Surrogate-model predictions:

AgInTeS4 (Imma), interstitial H / ML-r2SCAN+rVV10 with HSE06 band edges (remark: further charges may be stable) / transition level above valence band (+1/0): 1.2 eV
non-crystalline Sn23.9In9.6Zn2.1O64.3 / ML-r²SCAN (remark: a learned potential made the glass) / static dielectric constant: 15
B2Cs2O6Zr (R-3m), V_O^{0} defect, O-rich chemical potentials / ML-HSE06 / formation energy: 6.5 eV
Ca3NdO28P7Sr6 (P-1), at a temperature of 300 K / ML-r²SCAN / isotopically pure lattice thermal conductivity: 1.2 W/(m K)
Zn(0001) on GeO2(101) (rutile structure) / ML-r2SCAN+rVV10 (remark: this method failed a lab check) / work of separation: 0.8 J/m²
Ca3Mo2O9Ti (C2) / ML-r2SCAN+U and PBEsol+U / static dielectric constant: 34
crystalline TlAlN2 on amorphous Al2O3 / ML-r²SCAN (remark: a learned potential made the glass) / unrelaxed work of separation: 1.8 J/m²
non-crystalline hafnium-carbon-nitrogen-hydrogen (16 at.% Hf, 42 at.% C, 11 at.% N and 31 at.% H, density 2.168 g/cm³) / ML-r2SCAN+rVV10 (remark: a learned potential made the glass) / Young's modulus: 166 GPa
SrLuAgSe2S (Cmcm) / ML-r²SCAN / electron effective mass: 0.6 electron masses
HfTe2(0001) [P-3m1]/BeO(10-10) [P63mc] stack / ML-r2SCAN+rVV10 with HSE06 band edges (remark: this method failed a lab check) / electron barrier: 5.6 eV
LaO12TaW3(1-10) surface (P-1) / ML-RPBE / adsorption energy of O by RPBE: -0.6 eV
Re (rhenium) (P63/mmc), dilute Cu impurity / ML-r²SCAN / heat of solution from its element: 0.7 eV
TiOs on Si(111) / ML-r²SCAN / interface energy: 1.1 J/m²
Al2LuS11V6 (P21/c) / ML-r²SCAN / formation energy: -1.4 eV per atom
PbS (lead(II) sulfide) (Cmcm), H_i defect / an ML model of the study of a defect (r2SCAN+rVV10, against HSE06's band edges) (remark: further charges may be stable) / defect's formation energy in mid-gap, under the growth that favours it: 1.2 eV
AgLi3Te2(201) surface (P-4m2) / ML-r2SCAN+rVV10 / surface energy: 0.4 J/m²
Co5Fe5Mo2Rh12 (Immm) / ML-r²SCAN / shear modulus: 101 GPa
Cl2Se2Zr (Pm-3m) / ML-r2SCAN+rVV10 / formation energy: -1.5 eV per atom
CSiV3 (Cmcm) / ML-r²SCAN / mean linear thermal expansion at 300 K: 7 ppm/K
W(110) on LaAlO3(10−10) (rhombohedral perovskite structure) / ML-r2SCAN+rVV10 (remark: this method failed a lab check) / work of separation: 1.6 J/m²
Ba2O6 (C2/m) / ML-r2SCAN+U / mean linear thermal expansion at 300 K: 25 ppm/K
Br8Ce2Sn (C2/m) / ML-r2SCAN+rVV10 / electron effective mass: 35 electron masses
β-Al0.75In0.5Ga0.75O3/β-(AlxGa1−x)2O3 (x = 0.25), pseudomorphic on β-AlGaO3(010) / an ML model of a dielectric-dependent hybrid + spin-orbit coupling (remark: this method failed a lab check) / hole barrier from the first layer into the second: 0.1 eV
Hf2Si (dihafnium silicide) (I4/mcm), (321) surface plane / ML-PBEsol / work function: 3.9 eV
MgNi14Ta (P4/mmm) / ML-r²SCAN / plasma frequency: 3.0 eV
NiRh2SiO6 (I222) / ML-r2SCAN+U and HSE06 / static dielectric constant: 9
Te7As12Se (P4/mmm) / ML-r2SCAN+D4 / formation energy: 0.1 eV per atom
Tl2TaSCl5 (I4mm) / ML-HSE06 / estimated band gap: 2.9 eV
interface between Ce(111) and SrMoO4(001) (scheelite type) / ML-r2SCAN+rVV10 (remark: this method failed a lab check) / work of separation: 1.7 J/m²
CaS(100) [Fm-3m]/AlInN2(100) [Pmc21] [wurtzite (11-20)], lattice match 2 / ML-r2SCAN+rVV10 (remark: this method failed a lab check) / work of separation: 1.2 J/m²
1L WSSe (S side down) on an IrTe2 electrode / ML-r2SCAN+rVV10 / unrelaxed work of separation: 0.3 J/m²
In3Mg2Pd2 (C2/m) / ML-r²SCAN / plasma frequency: 5.7 eV